Machine-learning estimates, not calculations

[estimated r2SCAN+rVV10] Ni3S2 (01-12) [R32] covered by Ni3B (010) [Pnma]: work of separation (WoS) = 3.9 J m-2
[estimated r2SCAN+rVV10] Pm-3m Ni3Ge(100) on P63/mmc Ti2InN(0001): work of separation (WoS) = 5.7 J m-2
[estimated r2SCAN+rVV10] TbHg (111) [Pm-3m] covered by Ta2N (0001) [P-31m]: work of separation (WoS) = 3.7 J m-2
[estimated r2SCAN+rVV10] CsCl (110) [Pm-3m] covered by SrCl2 (110) [Fm-3m]: work of separation (WoS) = 0.4 J m-2
[estimated r2SCAN+rVV10] R-3m RbLaSe2(11-20) on F-43m InSb(110): work of separation (WoS) = 0.8 J m-2
[estimated r2SCAN+rVV10] Re (0001) bonded to Ta3N5 (110) (remark: this method failed its lab check): interfacial cleavage energy = 2.8 J m-2
[estimated r2SCAN+rVV10] F-43m AlSb(110) on F-43m ScNiBi(110): work of separation (WoS) = 1.9 J m-2
[estimated r2SCAN+rVV10] Cu2SiSe3 (010) [Cc] covered by AlP (110) [F-43m]: work of separation (WoS) = 1.8 J m-2
[estimated r2SCAN+rVV10] CuAlTe2 (110) [I-42d] covered by BaZnF4 (010) [Cmc2_1]: work of separation (WoS) = 0.7 J m-2
[estimated r2SCAN+rVV10] SrPd5 (0001) [P6/mmm] covered by Ti2GaC (0001) [P6_3/mmc]: work of separation (WoS) = 5.3 J m-2
[estimated r2SCAN+rVV10] Na (100) [Im-3m] covered by BaAg2 (011) [Imma]: work of separation (WoS) = 0.6 J m-2
[estimated r2SCAN+rVV10] Cmcm Fe3Al2Si4(001) on P21/m MoTe2(001): work of separation (WoS) = 1.3 J m-2
[estimated r2SCAN+rVV10] Cu3VS4 (110) [P-43m] covered by Ca2Ta2O7 (110) [Fd-3m]: work of separation (WoS) = 0.7 J m-2
[estimated r2SCAN+rVV10] AgScO2 (01-12) [R-3m] covered by Au (100) [Fm-3m] (remark: this method failed a lab check: work of separation): work of separation (WoS) = 1.1 J m-2
[estimated r2SCAN+rVV10] Pm-3m NdHg(100) on P42/mnm CrO2(110): work of separation (WoS) = 3.9 J m-2
[estimated r2SCAN+rVV10] Ti (0001) bonded to brookite-type TiO2 (001) (remark: this method failed a lab check: a work of adhesion's change between two substrates): interfacial cleavage energy = 3.5 J m-2
[estimated r2SCAN+rVV10] GaAs (111)A [F-43m] covered by Ti2AlN (0001) [P6_3/mmc] (remark: this method failed a lab check: work of separation): work of separation (WoS) = 3.2 J m-2
[estimated r2SCAN+rVV10] W (110) [Im-3m] covered by ZrSiS (001) [P4/nmm]: work of separation (WoS) = 2.2 J m-2
[estimated r2SCAN+rVV10] PrCd (111) [Pm-3m] covered by SmRh (111) [Pm-3m]: work of separation (WoS) = 2.8 J m-2
[estimated r2SCAN+rVV10] BaSrTi2O6 (100) [I4mm] [perovskite (110)] covered by PaIr3 (110) [Pm-3m] (remark: this method failed a lab check: work of separation): work of separation (WoS) = 2.1 J m-2
[estimated r2SCAN+rVV10] P63/mmc AuSn(0001) on P-3m1 BaMg2As2(0001) (remark: this method failed a lab check: work of separation): work of separation (WoS) = 1.7 J m-2
[estimated r2SCAN+rVV10] Tm (10-11) [P6_3/mmc] covered by Mn2Au (001) [I4/mmm]: work of separation (WoS) = 3 J m-2
[estimated r2SCAN+rVV10] TlInS2 (0001) [P6_3/mmc] covered by NbRu (101) [P4/mmm] (remark: this method failed a lab check: work of separation): work of separation (WoS) = 0.9 J m-2
[estimated r2SCAN+rVV10] Sr2ZnN2 (001) [I4/mmm] covered by TiC (100) [Fm-3m] (remark: this method failed a lab check: work of separation): work of separation (WoS) = 0.7 J m-2
[estimated r2SCAN+rVV10] ErSb (100) [Fm-3m] covered by Ti5Si3 (10-10) [P6_3/mcm]: work of separation (WoS) = 2.3 J m-2
[estimated r2SCAN+rVV10] CoGa (110) [Pm-3m] covered by Ga (111) [Cmce]: work of separation (WoS) = 2.3 J m-2
[estimated r2SCAN+rVV10] Cmcm LaRh(111) on P63/mmc WS2(0001) (remark: this method failed a lab check: work of separation): work of separation (WoS) = 0.9 J m-2
[estimated r2SCAN+rVV10] Zn (0001) bonded to Mo-terminated SrMoO3 (001) (remark: this method has passed no lab check, and failed one on pairs that react): interfacial cleavage energy = 1.3 J m-2
[estimated r2SCAN+rVV10] Si2N2O (010) [Cmc2_1] covered by SrGeTeO6 (0001) [P312]: work of separation (WoS) = 2.1 J m-2
[estimated r2SCAN+rVV10] P63/mmc Tc(0001) on I-42d AgGaTe2(110) (remark: this method failed a lab check: work of separation): work of separation (WoS) = 2 J m-2
[estimated r2SCAN+rVV10] Sn(100) on Ni2Si(101) (Co2Si structure) (remark: this method has passed no lab check, and failed one on pairs that react): interfacial cleavage energy = 2 J m-2
[estimated r2SCAN+rVV10] Pm-3m TbZn(110) on R3m CsGeI3(11-20) (remark: this method failed a lab check: work of separation): work of separation (WoS) = 1.4 J m-2